Surrogate-model predictions

| compound | symmetry | case | functional | remark | result |
|---|---|---|---|---|---|
| zinc-blende ZnSe | - | Al_Zn-Nb_Zn complex | estimated HSE06 | - | complex binding energy for total charge +1 0.12 eV |
| o-HfO2 | Pca21 | nearest-neighbor pair of a H_i interstitial and boron replacing a hafnium atom | ML-HSE06 | shallow levels aren't counted | charge transition level (+1/0) below the conduction band minimum 5.27 eV |